CuNi2SrN in P4/mmm; ML-r2SCAN meta-GGA; formation energy per atom: -0.2 eV atom⁻¹
Sr2SnBiAs in P21/m, No. 11; ML-r²SCAN+rVV10; formation energy per atom: -0.9 eV atom⁻¹
BaZnBr4 in Pnna, No. 52; ML-HSE06 hybrid DFT; formation energy per atom: -1.7 eV atom⁻¹
In5S7 in C2/m; ML-r²SCAN+rVV10; formation energy per atom: -0.7 eV atom⁻¹
La2AgBiS5 in Pnma, No. 62; ML-r2SCAN meta-GGA; formation energy per atom: -1.5 eV atom⁻¹
Nb3VSb2 in P4/mmm, No. 123; ML-r2SCAN meta-GGA; formation energy per atom: -0.2 eV atom⁻¹
La2ZnO2 in I4/mmm; ML-r2SCAN meta-GGA; formation energy per atom: -2.5 eV atom⁻¹
K2BaThS4 in P2/m, No. 10; ML-r²SCAN+rVV10; formation energy per atom: -2.1 eV atom⁻¹
Tl3BRu2O9 in P21/m, No. 11; ML-r2SCAN meta-GGA; formation energy per atom: -1.3 eV atom⁻¹
Ca2Mg3Ta4Nb6O20 in I-4m2; ML-r²SCAN+rVV10; formation energy per atom: -2.9 eV atom⁻¹
Mg9Ag6PdPt2 in P-3m1, No. 164; ML-r2SCAN meta-GGA; formation energy per atom: -0.4 eV atom⁻¹
C3H2AgN3O3 in P21/c, No. 14; ML-r²SCAN+rVV10; formation energy per atom: -0.2 eV atom⁻¹